Approximate values from a learned model for materials that may not exist:

Within ML-r²SCAN, NiIr6Zn5 (Immm) is found to have an incompressibility K of 237 GPa.